A fitted model's guesses for possibly hypothetical materials (not first-principles results)

With ML-r²SCAN, we obtain for Hf2ZnSb [P21/m] a plasma energy in r2SCAN of 3.66 eV.
Calculations on Pr3RuI3 [P21/m] with ML-r2SCAN+rVV10 yield a plasma frequency of 0.67 eV.